Estimates for ideal, clean interfaces

crystal & theory & remark & result \\
\hline
Ta$_5$Si$_3$ (110)/Ni (110) & ML-estimated r²SCAN+rVV10 & - & work per unit area to separate the interface into two free surfaces 5.23 J/m2 \\
Ni (100)/In (101) & ML-estimated r²SCAN+rVV10 & - & work per unit area to separate the interface into two free surfaces 3 J/m2 \\
Hf$_3$AlN (010)/HfSiO$_4$ (101) & ML-estimated r²SCAN+rVV10 & this method failed a lab check: work of separation & work per unit area to separate the interface into two free surfaces 2.11 J/m2 \\
P6/mmm AlB2(10-11) on I41/amd LuPO4(110) & ML-estimated r²SCAN+rVV10 & this method failed a lab check: work of separation & work per unit area to separate the interface into two free surfaces 0.69 J/m2 \\
TmMg (110)/ScAl$_3$ (100) & ML-estimated r²SCAN+rVV10 & - & work per unit area to separate the interface into two free surfaces 2.4 J/m2 \\
CaH$_2$ (011)/hexagonal Si$_3$N$_4$ (10$\bar{1}$0) & ML-estimated r²SCAN+rVV10 & - & work per unit area to separate the interface into two free surfaces 2.11 J/m2 \\
SnF$_4$ (001)/Ag$_2$SiS$_3$ (001) & ML-estimated r²SCAN+rVV10 & - & work per unit area to separate the interface into two free surfaces 0.2 J/m2 \\
TiN(001) on HfGeO4(112) (scheelite structure) & ML-estimated r²SCAN+rVV10 & this method failed a lab check: a work of adhesion's change between two substrates & reversible work per unit area to separate the interface into two free surfaces 2.3 J/m2 \\